Machine-learning estimates, not calculations

rhombohedral Y$_2$C(0001) on top of TiO$_2$(101) [P4$_2$/mnm] | ML-estimated r²SCAN+rVV10 (remark: this method failed a lab check: work of separation) | work of separation: 2.9 J/m²
V(110)/Nb$_2$C(0001) interface | ML-estimated r²SCAN+rVV10 (remark: this method has passed no lab check, and failed one on pairs that react) | work of separation: 5.2 J/m²
trigonal Co$_2$AlSi$_2$(11$\bar{2}$0) on top of cubic Nb$_3$Sn(110) | ML-estimated r²SCAN+rVV10 | work of separation: 4.03 J/m²
hexagonal Mg(0001) on top of rhombohedral Sb$_2$Te$_2$Se(0001) | ML-estimated r²SCAN+rVV10 (remark: this method failed a lab check: work of separation) | work of separation: 0.46 J/m²
bcc Li(110) on top of cubic Cu$_3$Au(110) | ML-estimated r²SCAN+rVV10 | work of separation: 2.46 J/m²
scheelite-type ZrGeO$_4$(112) on top of cubic NaBr(100) | ML-estimated r²SCAN+rVV10 | work of separation: 0.45 J/m²
β-Mo$_2$N(101) on top of tetragonal Sn(100) | ML-estimated r²SCAN+rVV10 | work of separation: 3.33 J/m²
C49 ZrSi$_2$(010) on top of tetragonal HfO$_2$(100) | ML-estimated r²SCAN+rVV10 (remark: this method failed a lab check: work of separation) | work of separation: 1.83 J/m²
P63/mmc Ru(0001) on Fm-3m Tl2PtCl6(111) | ML-estimated r²SCAN+rVV10 (remark: this method failed a lab check: work of separation) | work of separation: 1.06 J/m²
P21212 Pd7Se4(110) on P6/mmm YSi2(10-11) | ML-estimated r²SCAN+rVV10 | work of separation: 2.46 J/m²
Ce(111)/B-terminated MgB$_2$(10$\bar{1}$4) interface | ML-estimated r²SCAN+rVV10 (remark: this method has passed no lab check, and failed one on pairs that react) | work of separation: 2.7 J/m²
bcc Na(110) on top of trigonal SrMg$_2$Sb$_2$(0001) | ML-estimated r²SCAN+rVV10 (remark: this method failed a lab check: work of separation) | work of separation: 0.46 J/m²
P63/mmc Ru(0001) on Cmcm InPO4(001) | ML-estimated r²SCAN+rVV10 (remark: this method failed a lab check: work of separation) | work of separation: 1.66 J/m²
Pbam Y4C5(110) on Fm-3m Rh(110) | ML-estimated r²SCAN+rVV10 | work of separation: 3.48 J/m²
hexagonal Ti(0001) on top of orthorhombic BaPd(111) | ML-estimated r²SCAN+rVV10 | work of separation: 2.51 J/m²
tetragonal Ti$_4$O$_5$(100) on top of β′-TaRu(110) | ML-estimated r²SCAN+rVV10 | work of separation: 3.78 J/m²
γ′-Cu$_3$Al(001) on top of rock-salt LiF(100) | ML-estimated r²SCAN+rVV10 (remark: this method failed a lab check: work of separation) | work of separation: 0.42 J/m²
R-3m Bi3Se4(0001) on Pnma GeS(100) | ML-estimated r²SCAN+rVV10 (remark: this method failed a lab check: work of separation) | work of separation: 0.28 J/m²
trigonal Sc$_2$C(0001) on top of hexagonal Nd(0001) | ML-estimated r²SCAN+rVV10 | work of separation: 2.12 J/m²
I4/mcm Ta2B(101) on P-6m2 ZrTe(11-20) | ML-estimated r²SCAN+rVV10 | work of separation: 2.71 J/m²
hexagonal BaAg$_5$(11$\bar{2}$1) on top of cubic FeSi(110) | ML-estimated r²SCAN+rVV10 (remark: this method failed a lab check: work of separation) | work of separation: 2.07 J/m²
P63/mmc Ti2GaC(10-10) on P63/mmc Be(0001) | ML-estimated r²SCAN+rVV10 | work of separation: 1.94 J/m²
tetragonal Zr$_3$Ge(100) on top of fcc Th(100) | ML-estimated r²SCAN+rVV10 | work of separation: 2.57 J/m²
P63/mcm Zr5Si3(0001) on P63/mmc Nb2GaC(0001) | ML-estimated r²SCAN+rVV10 | work of separation: 4.4 J/m²